Neural-network predictions for possibly hypothetical materials (not simulated directly).

ML-r²SCAN with HSE06's shift run on amorphous 59MgO-25SrO-11ZrO2-5TiO2 (mol%) (remark: a learned potential made the glass; this method failed a lab check) finished: predicted optical band gap (Tauc) = 4.66 eV
ML-RPBE run on tetragonal Sc5P4Se in No. 87, (120) surface finished: RPBE-calculated adsorption energy E_ads for CO = -0.48 eV